Estimates, from a fitted model

# ML-estimated band gap energy [eV]; ML-estimated high-frequency dielectric constant; ML-estimated volume per atom [Å³/atom]; ML-estimated Young's modulus [GPa]
CdGeNO 2.33 4.81 14.26 118
Cs2AgBiBr3.09I2.91 2.06 5.2 39.5 21.8
EuLiPO0.2Se3.8 2.01 5.6 25.3 35.3
MgZn2.7Cd0.3Te4 2.36 6.6 29.7 50
CsInSe3 2.04 5.2 33.5 23.6
W0.85S0.15Se2 1.24 12.1 21.2 69
Bi3ErS6 0.95 11.2 24.6 58
InSb0.77As0.23 0.13 14.3 32.6 58
EuNaPS4 2.36 4.41 24.0 36.2
KO2Tl 2.48 4.41 15.71 92
Cs1.25Rb0.75HfI6 2.60 3.80 43.9 15.1
Cs2AgBr2Cl 3.82 2.94 36.7 16.8
In0.02Ga0.98N 3.18 5.1 11.58 276
In0.07Ga0.93P 2.24 9.1 20.7 129
Ti0.8Fe0.2S3 0.95 8.2 20.9 45.8
Ba2MoO5 3.48 4.00 15.92 88
PtS1.5Se0.5 0.86 15.5 18.78 83
Cu1.21Ni0.79O (Pn-3m) 1.68 7.2 11.40 65
CrHoS3 1.10 9.7 18.30 123
Li0.2Sr0.8Ge1.54In0.46N3 2.95 4.84 13.71 169
Ba2InTbTe5 (Cmc2_1) 1.35 7.4 35.6 43.3
Ca5O15Ta4 (P-3c1) 4.52 4.15 12.47 193
EuRh0.9K0.1O3 1.40 7.7 11.97 181
MoO7SZn2 4.35 3.16 13.81 55